Estimates from a network trained on simulations for known or invented materials (not calculations)

Calculations on a-SiO2/a-HfO2 (oxide layer: 50% Mg + 50% Rb) with ML-DFT-r2SCAN (remark: a learned potential made the glass; this method failed a lab check; the HfO2 is largely crystalline) yield a threshold-voltage change (ΔVTH) of -1.282 V.
With ML-DFT-r2SCAN, we obtain for a (10-13)-oriented RuPt3 surface in No. 194 a surface energy per unit area of 1.93 J/m².